{"formula": "OsCo deposited on a-Al₂O₃", "xc": "ML-r²SCAN", "remark": "a learned potential made the glass; this method failed a lab check", "effective work function (EWF) [eV]": 4.58}
{"formula": "crystalline Ti₃HfN₄ deposited on a-HfO₂, with 4.5 interfacial O atoms per nm²", "xc": "ML-r²SCAN", "remark": "a learned potential made the glass; this method failed a lab check", "effective work function (EWF) [eV]": 4.80}
{"formula": "Pt₃Tc deposited on a-Al₂O₃, with 4.5 interfacial O atoms per nm²", "xc": "ML-r²SCAN", "remark": "a learned potential made the glass; this method failed a lab check", "effective work function (EWF) [eV]": 5.94}
{"formula": "largely disordered Al on amorphous ZrO2 with 2 O/nm² between them", "xc": "ML-r²SCAN", "remark": "a learned potential made the glass; this method failed a lab check", "effective work function (EWF) [eV]": 3.60}
{"formula": "Sn3Ru on amorphous Al2O3", "xc": "ML-r²SCAN", "remark": "a learned potential made the glass; this method failed a lab check", "effective work function (EWF) [eV]": 4.27}
{"formula": "Ru₃Lu deposited on a-Al₂O₃, with 4.5 interfacial O atoms per nm²", "xc": "ML-r²SCAN", "remark": "a learned potential made the glass; this method failed a lab check", "effective work function (EWF) [eV]": 4.29}
{"formula": "FeNb on amorphous SiO2", "xc": "ML-r²SCAN", "remark": "a learned potential made the glass; this method failed a lab check", "effective work function (EWF) [eV]": 3.91}
{"formula": "Zr3Ag on amorphous ZrO2", "xc": "ML-r²SCAN", "remark": "a learned potential made the glass; this method failed a lab check", "effective work function (EWF) [eV]": 3.71}
{"formula": "PtV on amorphous HfO2", "xc": "ML-r²SCAN", "remark": "a learned potential made the glass; this method failed a lab check", "effective work function (EWF) [eV]": 4.22}
{"formula": "Mg₃Ti deposited on a-HfO₂", "xc": "ML-r²SCAN", "remark": "a learned potential made the glass; this method failed a lab check", "effective work function (EWF) [eV]": 3.30}
{"formula": "crystalline Nb₃HfC₄ deposited on a-HfO₂, with 2 interfacial O atoms per nm²", "xc": "ML-r²SCAN", "remark": "a learned potential made the glass; this method failed a lab check", "effective work function (EWF) [eV]": 5.03}
{"formula": "largely disordered Ca3Mo on amorphous HfO2", "xc": "ML-r²SCAN", "remark": "a learned potential made the glass; this method failed a lab check", "effective work function (EWF) [eV]": 3.31}
{"formula": "WSi deposited on a-SiO₂", "xc": "ML-r²SCAN", "remark": "a learned potential made the glass; this method failed a lab check", "effective work function (EWF) [eV]": 4.37}
{"formula": "crystalline CZrN₂ deposited on a-Al₂O₃, with 2 interfacial O atoms per nm²", "xc": "ML-r²SCAN", "remark": "a learned potential made the glass; this method failed a lab check", "effective work function (EWF) [eV]": 4.33}
{"formula": "Be₃Ti deposited on a-SiO₂", "xc": "ML-r²SCAN", "remark": "a learned potential made the glass; this method failed a lab check", "effective work function (EWF) [eV]": 3.85}
{"formula": "crystalline Hf3ZrC4 on amorphous HfSiO4", "xc": "ML-r²SCAN", "remark": "a learned potential made the glass; this method failed a lab check", "effective work function (EWF) [eV]": 4.79}